Machine-learning estimates, not calculations

{"formula": "3C-SiC", "case": "interstitial vanadium diffusion, +3 charge state", "xc": "ML-predicted r²SCAN", "migration barrier [eV]": 2.89}
{"formula": "bixbyite Sc₂O₃", "case": "interstitial Co diffusion, +2 charge state", "xc": "ML-estimated HSE", "migration barrier [eV]": 1.34}
{"formula": "AlAs", "sg": "F-43m", "case": "Co migration by the interstitial mechanism, zinc-blende, charge +3", "xc": "ML-predicted HSE", "migration barrier [eV]": 1.23}
{"formula": "tetragonal ZrO₂", "case": "interstitial vanadium diffusion, +3 charge state", "xc": "estimated HSE", "migration barrier [eV]": 2.23}
{"formula": "zinc-blende ZnS", "case": "diffusion of the N(S)-V(S) complex, -1 charge state", "xc": "estimated HSE", "migration barrier [eV]": 2.74}
{"formula": "Si", "sg": "Fd-3m", "case": "Al migration by the interstitial mechanism, diamond-cubic, charge 0", "xc": "ML-predicted HSE", "migration barrier [eV]": 1.32}
{"formula": "ZnSe", "sg": "F-43m", "case": "P migration by the interstitial mechanism, zinc-blende, charge +1", "xc": "estimated r²SCAN", "migration barrier [eV]": 0.67}
{"formula": "GaN", "case": "interstitial Si diffusion, neutral", "xc": "estimated HSE", "migration barrier [eV]": 1.23}